# A fitted model's guesses for known or invented materials

ML-r2SCAN+rVV10 run on Pb(001) on Ta-ended TaN(10−11) (tungsten carbide structure) (remark: this method failed a lab check) finished: work of separation = 2.23 J m-2
ML-HSE06+SOC run on junction between AlxGa1−xP (x = 0.375) and In0.25Al0.75As0.4375P0.5625 grown on GaP(110) (remark: this method failed a lab check) finished: CBO (second layer relative to the first layer) = -0.44 eV
ML-r2SCAN+rVV10 run on GaP(110) on top of CsS(101) (remark: this method failed a lab check) finished: work of separation = 0.42 J m-2
ML-HSE06 run on Ba2InMoO6 (#225) finished: electronic part of the relative permittivity (ε_el) = 4.67
ML-HSE06 run on Sr2NbInGe3O12 (#2), Va_Nb (remark: further charges may be stable) finished: transition level ε(-/0) measured from the VBM = 2.02 eV
ML-r2SCAN run on (0001) Sc3HfZr4N8 surface (#166) finished: vacuum work function = 3.88 eV
ML-r2SCAN+rVV10 with HSE06 band edges run on AgTaF6(001)/InSb(110) stack finished: VBO (film relative to the substrate) = -3.22 eV
ML-r2SCAN run on LiSrPuS3 (#63) finished: conduction-band effective mass = 7.2 m_e
ML-r2SCAN+rVV10 with HSE06 band edges run on P63/mmc AuSn(10-10) on I41/a CaMoO4(112) (remark: this method failed a lab check) finished: n-type Schottky barrier height = 0.63 eV
ML-r2SCAN+rVV10 run on Pnma Sb2Se3(100) on P4/nmm SnO(001) (remark: this method failed a lab check) finished: work of separation = 0.23 J m-2
ML-r2SCAN with HSE06 band edges run on AgPS (#62), H_i, defect formation energy minimized over growth conditions (remark: further charges may be stable) finished: formation energy with the Fermi level at midgap = 1.46 eV
ML-r2SCAN with HSE06 band edges run on TaON (C2/m), Ru on Ta's site (remark: further charges may be stable) finished: transition level ε(-/0) measured from the VBM = 1.54 eV